Surrogate-model predictions

{"compound": "film of tetragonal diplatinum silicide (101) on zinc-blende boron nitride (110)", "method": "ML-predicted r²SCAN+rVV10", "remark": "this method failed a lab check: work of separation", "work of separation [J/m²]": 1.41}
{"compound": "film of rhombohedral thallium bismuth sulfide (10-14) on cubic Mg3NF3(100)", "method": "ML-predicted r²SCAN+rVV10", "work of separation [J/m²]": 0.91}
{"compound": "P6/mmm NbB2(0001) on Pm-3m HfIr3(111)", "method": "ML-predicted r²SCAN+rVV10", "work of separation [J/m²]": 5.67}
{"compound": "film of cubic beryllium selenide (100) on silica(001) [P4_12_12]", "method": "ML-predicted r²SCAN+rVV10", "work of separation [J/m²]": 2.93}
{"compound": "yttrium(0001) deposited on yttrium diboride (10−11)", "method": "ML-predicted r²SCAN+rVV10", "remark": "this method has passed no lab check, and failed one on pairs that react", "work of separation [J/m²]": 2.57}
{"compound": "P63/mmc MnAs(10-10) on Fm-3m Co2FeAl(110)", "method": "ML-predicted r²SCAN+rVV10", "work of separation [J/m²]": 2.37}
{"compound": "P4mm PbTiO3(100) on P-3m1 MgI2(01-11)", "method": "ML-predicted r²SCAN+rVV10", "work of separation [J/m²]": 0.72}
{"compound": "film of cubic HfW2(100) on cubic antiperovskite Sr3BiN(100)", "method": "ML-predicted r²SCAN+rVV10", "remark": "this method failed a lab check: work of separation", "work of separation [J/m²]": 2.56}
{"compound": "hafnium(0001) deposited on α-cristobalite-structured silica(001)", "method": "ML-predicted r²SCAN+rVV10", "remark": "this method failed a lab check: a work of adhesion's change between two substrates", "work of separation [J/m²]": 3.09}
{"compound": "film of cubic YPd3(100) on face-centered cubic rhodium(100)", "method": "ML-predicted r²SCAN+rVV10", "work of separation [J/m²]": 4.05}
{"compound": "Im-3m Mo(110) on Pnma BaCeO3(001)", "method": "ML-predicted r²SCAN+rVV10", "remark": "this method failed a lab check: work of separation", "work of separation [J/m²]": 2.03}
{"compound": "film of cubic HoTl(100) on C49 zirconium disilicide (021)", "method": "ML-predicted r²SCAN+rVV10", "work of separation [J/m²]": 2.88}